1. tetragonal ZrGeO$_4$ (#141), point defect O$_{i}$: ML-HSE06 (remark: further charges may be stable) (0/1+) donor level above the valence band 1.19 eV
2. monoclinic ZnAs$_2$O$_4$ (#14), point defect H$_{i}$: ML-DD-RSH-CAM (remark: further charges may be stable) (0/1+) donor level above the valence band 4.26 eV
3. Cu2GaAlTe4 (I-4), Mo on Ga's site: ML-HSE06 (remark: further charges may be stable) (0/1+) donor level above the valence band 0.10 eV
4. hexagonal BaO (#194), point defect H$_{i}$: ML-HSE06 (remark: further charges may be stable) (0/1+) donor level above the valence band 3.01 eV
5. monoclinic Li$_2$Sr$_3$Mg$_2$Al$_2$N$_6$ (#8), point defect O$_{N}$: ML-HSE06 (remark: further charges may be stable) (0/1+) donor level above the valence band 3.33 eV
6. monoclinic ordered LiInTe$_{0.5}$Se$_{1.5}$ (#5), point defect Gd$_{Li}$: ML-HSE06 (remark: further charges may be stable; 4f levels left out) (0/1+) donor level above the valence band 2.06 eV
7. tetragonal In$_2$GeSe (#122), point defect La$_{In}$: ML-r2SCAN+rVV10 with HSE06 band edges (remark: further charges may be stable) (0/1+) donor level above the valence band 0.16 eV
8. Al2O(P2O7) (Imm2), O vacancy: ML-r2SCAN with HSE06 band edges (remark: further charges may be stable) (0/1+) donor level above the valence band 1.87 eV